compound, space group, system, functional, remark, result
Ge₃Se₂S, "P3m1, No. 156", -, ML-r²SCAN+rVV10, -, estimated VBM–CBM gap 0.5 eV
NaReO₂F₄, "P3m1, No. 156", -, ML-r²SCAN+rVV10, -, estimated VBM–CBM gap 3.9 eV
ZrNi₄Cd intermetallic, "F-43m, No. 216", -, ML-DFT-PBEsol, -, E_form -0.4 eV/atom
Ca2PtRu3Sn4, P-4m2, -, ML-DFT-r2SCAN, -, bulk modulus 105 GPa
Pd₆Cu₂Sn intermetallic, "C2/m, No. 12", -, ML-DFT-r2SCAN, -, E_form -0.2 eV/atom
magnesium vanadium nitride (Mg₂VN₃), "C2/c, No. 15", -, ML-DFT-r2SCAN, -, static dielectric constant κ 28
RuAl(110) on MgF2(110) (rutile structure), -, -, ML-r²SCAN+rVV10 with HSE06 band edges, -, electron barrier height 2.9 eV
CdZnTeSe, "P3m1, No. 156", "(01-11) facet, from the bulk band edges", ML-DFT-HSE06, -, E_vac − E_VBM 5.8 eV
"B–C–N–H glass (39 at.% B, 36 at.% C, 6 at.% N and 19 at.% H, 2.634 g/cm3)", -, -, ML-r²SCAN+rVV10, a learned potential made the glass, Young's modulus E 418 GPa
amorphous Ta0.8Nd0.2O2.3 on 4H-SiC, -, -, ML-r²SCAN with hybrid band edges, a learned potential made the glass; this method failed a lab check; 4f levels left out, CBM of Ta₀.₈Nd₀.₂O₂.₃ relative to 4H-SiC 0.4 eV
B2Se3, P61, -, ML-r²SCAN+rVV10, -, hole effective mass m_p* 0.9 m_e
Bi₃SeS₆, "P2₁/m, No. 11", (10-1) facet, ML-DFT (LDA), -, WF 5.2 eV
sodium uranium oxide (Na₃U₄O₁₂), "P4₂/mmc, No. 131", -, "ML-r²SCAN+U, averaged at 300 K", -, mean hole effective mass m_h* 25 m_e
Rb₂Zr₆O₆V₃, "P6₃/mcm, No. 193", (0001) facet, ML-DFT-r2SCAN, -, surface energy per unit area 0.2 J/m^2
manganese aluminum rhenium boride (Mn₈Al₉Re₂₈B₁₅), "Pna2₁, No. 33", -, ML-DFT-r2SCAN, -, E_form -0.3 eV/atom
1L-BiOI in contact with TaS₂, -, -, ML-r²SCAN+rVV10 with HSE06 band edges, this method failed a lab check, electron barrier height 1.2 eV
"HfSiAlOxNy glass (Hf:Si:Al = 74:19:7, O:N = 41:59)", -, -, ML-DFT-r2SCAN, a learned potential made the glass, static k value 21
Y9Zr10N20, R-3m, -, ML-DFT-r2SCAN, -, G-modulus 143 GPa
"GaSb₀.₄₃₇₅As₀.₅₆₂₅/In₀.₃₇₅Al₀.₃₁₂₅Ga₀.₃₁₂₅As interface, strained to GaSb (001)", -, -, ML-HSE06+SOC, this method failed a lab check, VBM of GaAs₀.₅₆₂₅Sb₀.₄₃₇₅ relative to In₀.₃₇₅Al₀.₃₁₂₅Ga₀.₃₁₂₅As 0.4 eV
francium rubidium gold antimonide (FrRb₂Au₃Sb₂), "C2/c, No. 15", Rb-site Ba, ML-r²SCAN+rVV10 with HSE06 band edges, further charges may be stable, (+1/0) donor level above the valence band 1.5 eV
Sr2CuO2Br, R-3m, "Ba on Sr's site, in the growth that favours it most", ML-r²SCAN with HSE06 band edges, further charges may be stable, defect formation energy E^f for a mid-gap Fermi level 0.7 eV
monolayer α-In2Se3 (tetrahedral In down) on NbN(100), -, -, ML-r²SCAN+rVV10 with HSE06 band edges, this method failed a lab check, electron barrier height 0.0 eV
amorphous Sb6Si5Te77S12, -, -, ML-r²SCAN+D3, a learned potential made the glass, formation energy E_f 0.0 eV/atom
LaCuSnSeS2, Cmcm, S on Cu's site, ML-DD-RSH-CAM, further charges may be stable, (+1/0) donor level above the valence band 0.7 eV
amorphous Si82Ti18 oxynitride with 38% N, -, -, ML-DFT-r2SCAN, a learned potential made the glass, formation energy E_f -2.1 eV/atom
1L-SnS₂ in contact with VS₂, -, -, ML-r²SCAN+rVV10, -, unrelaxed W_sep 0.2 J/m^2
KLuGeSe₃, "P2₁/m, No. 11", -, ML-DFT-r2SCAN, -, "isotopically pure average lattice thermal conductivity at room temperature (r2SCAN, BTE) 1.5 W m⁻¹ K⁻¹"
Fm-3m Ir(110) on Ia-3 Lu2O3(100), -, -, ML-r²SCAN+rVV10 with HSE06 band edges, this method failed a lab check, electron barrier height 2.5 eV
NbSe3Br, P-1, -, ML-HSEsol, without LO-TO splitting, highest phonon wavenumber at q = 0 (without LO–TO splitting) 331 cm-1
Rb₅LiO₂Te, "P4/mmm, No. 123", -, ML-r²SCAN+rVV10, -, hole effective mass m_p* 2.7 m_e
cubic ZnS(110) on YNiBi(110), -, -, ML-r²SCAN+rVV10, this method failed a lab check, work of separation (WoS) 1.0 J/m^2
copper tungsten oxide (Cu₂W₂O₇), "P-1, No. 2", -, ML-DFT-r2SCAN, -, "isotopically pure average lattice thermal conductivity at room temperature (r2SCAN, BTE) 1.7 W m⁻¹ K⁻¹"